According to ML-r2SCAN with HSE06 band edges, an Y2In contact to Si(111) (remark: this method failed a lab check) has a φBp of 0.86 eV.
According to ML-HSE06, FeGe4P4 (space group P1) has an αe of 29.5 Å³ per formula unit.
At the ML-r2SCAN+rVV10 and r2SCAN level, AgCa4N3 (space group I-4, #82) shows a vibrational frequency with the highest IR intensity of 377 cm-1.
At the ML-r2SCAN level, La6PtAu2F (space group P2_1/c, #14) shows a cohesive energy Ec of 4.96 eV per atom.
According to ML-r2SCAN shifted to the HSE06 gap with spin–orbit coupling, CsCO (space group I4/mmm, #139) has a no(589 nm) of 1.74.
According to ML-r2SCAN, Zr2OsF (space group R3m, #160) has a B/G ratio of 2.43.
According to ML-r2SCAN+U, GeWO4 (space group P2_1, #4) has a density of 6.94 g/cm3.
At the ML-r2SCAN level, ZrZnNi12Rh4 (space group Cmmm) shows an ε″ (interband, 5 eV) of 6.22.
At the ML-r2SCAN+U+rVV10 level, Li3Ni5Ag2F26 (space group Immm) shows a volume-specific absorption cross-section σ_abs/V of a small sphere in H₂O (400–700 nm) of 13.1 μm²/μm³.
According to ML-r2SCAN+rVV10, P63/mmc Zr(0001) on Pnnm CrB4(001), fit 2 has a ΔΦ (Zr relative to CrB4) of -0.41 eV.
According to ML-r2SCAN, AsRuTe (space group P21/c) has an estimated Eg^dir (with SOC) of 1.01 eV.
At the ML-r2SCAN level, MgMn2Te8Pd2 (space group P4/mmm) shows a ΔEf with SOC of -0.35 eV per atom.
According to ML-r2SCAN, Ba2YMg (space group Amm2) has a mean imaginary part of the interband dielectric function from 800 to 2500 nm of 33.4.
According to ML-r2SCAN+U shifted to the HSE06 gap, Mg2NiUO6 (space group C2/m) has an ideal solar cell efficiency η (thickness L = 0.5 μm, direct absorption) of 1.5 %.
At the ML-r2SCAN level, BaH2TeTl2F4 (space group Pmn2_1, #31) shows a largest shear component of the piezoelectric strain tensor of 15.7 pC/N.
At the ML-r2SCAN level, Ta6Al7 (space group R-3m, #166) shows a universal anisotropic index of 0.068.